Machine-learning estimates, not calculations

Cu2SnTe3 (010) on top of InN (11-20) by estimated r2SCAN+rVV10 (remark: this method failed a lab check: work of separation) -> work of separation 0.85 J/m²